Estimated by a model fitted to DFT

- cerium (001) on top of calcium oxide (110): surrogate r2SCAN+rVV10 (remark: this method failed a lab check: a work of adhesion's change between two substrates) interfacial cleavage energy 1.7 J/m2
- dihafnium sulfide (10-12) (P6_3/mmc) on Ca3VN3 (001) (Cmcm): surrogate r2SCAN+rVV10 (remark: this method failed a lab check: work of separation) work of separation (WoS) 2.5 J/m2
- P42/mnm SnO2(100) on P-31m Li2ZrF6(10-11): surrogate r2SCAN+rVV10 work of separation (WoS) 0.8 J/m2
- Ba(110) on Ta2O5(100) (B-type pentoxide structure): surrogate r2SCAN+rVV10 (remark: this method failed a lab check: a work of adhesion's change between two substrates) interfacial cleavage energy 1.3 J/m2
- Cu2HgSiTe4 (001) (I-42m) on barium oxide (100) (Fm-3m): surrogate r2SCAN+rVV10 work of separation (WoS) 0.6 J/m2
- Ba(110) on MoC(10−11) (tungsten carbide structure): surrogate r2SCAN+rVV10 (remark: this method has passed no lab check, and failed one on pairs that react) interfacial cleavage energy 1.8 J/m2
- NbIr (100) (P4/mmm) on iron disilicide (010) (Cmce): surrogate r2SCAN+rVV10 (remark: this method failed a lab check: work of separation) work of separation (WoS) 3.7 J/m2
- cobalt monogermanide (001) (C2/m) on rhenium (10-10) (P6_3/mmc): surrogate r2SCAN+rVV10 work of separation (WoS) 4.5 J/m2
- cobalt distannide (110) (I4/mcm) on cadmium telluride (111)A (F-43m): surrogate r2SCAN+rVV10 (remark: this method failed a lab check: work of separation) work of separation (WoS) 1.1 J/m2
- P21/m HfTe3(001) on P63/mmc Zn(0001): surrogate r2SCAN+rVV10 work of separation (WoS) 0.6 J/m2
- scandium (0001) on top of zinc fluoride (100): surrogate r2SCAN+rVV10 (remark: this method has passed no lab check, and failed one on pairs that react) interfacial cleavage energy 3.3 J/m2
- aluminum fluoride (01-12) (R-3c) on OsAl2 (001) (I4/mmm): surrogate r2SCAN+rVV10 work of separation (WoS) 0.7 J/m2